Estimates, from a fitted model

For each compound: ML-estimated band gap [electron volts]; ML-estimated ion-clamped dielectric constant; ML-estimated thermal conductivity κ [W/m·K]
K2Nb2MoW2O14 = 3.1 4.41 1.98
Li2MgSnTe4 = 1.3 6.0 2.34
CaCuSeO = 1.2 6.9 4.54
In1.5Cu0.3Se2.7 = 1.1 7.3 2.26
Mn(IO3)3 = 2.6 4.48 1.42
KCd4Ga5S12 = 2.9 4.99 1.67
Sr3Sm3Cr2Fe5O18 = 1.7 5.2 3.12
Ca0.03Mg0.97I2O6 [P2_1, No. 4] = 4.4 3.49 1.40
MoO7VY = 2.8 3.82 2.41
MnS0.6O0.4 = 2.7 6.0 3.09
EuSm2O4 [Pnma, No. 62] = 2.4 4.38 2.34
CaZrTi0.4Si1.6O7 = 4.2 3.42 2.99
Dy2Se3O12 = 4.8 3.02 2.70
CaY2O4 [I4_1/amd, No. 141] = 5.7 3.79 3.39
CdHg3S2Cl1.6Br2.4 = 2.5 4.65 0.331
K3Sb0.63Ta2.37Si2O13 = 4.3 3.23 1.55
Ce2CaO4 [I-43d, No. 220] = 3.0 4.11 2.33
Na5Sr4Sn5H4S17N = 2.7 4.46 0.81
La3.96Al0.04FeSb2S10 = 1.0 7.4 0.95
Fe0.01SPb0.99 = 0.43 17.7 2.05
Y(TlSe)3 = 1.2 9.3 0.59
Nd2P3N7 [C2/c, No. 15] = 3.9 5.1 6.4
Sc6PrO12 = 5.0 4.35 4.32
In0.98B0.02N = 0.9 7.0 47.0
Pb3CaTa2O9 = 3.6 5.5 1.27
Ag8SiO6 = 1.7 5.3 1.07
NaCl0.98F0.02 = 8.4 2.32 5.4
BaSiAg2Se0.6S3.4 = 2.4 5.6 0.404
KBrCl6 = 2.6 3.42 0.74
In0.4Al0.3As0.6P0.7 = 1.0 12.3 2.79
MgAlTeO = 2.5 6.2 6.0
Zr0.06Ti0.94SeO = 0.53 10.1 3.12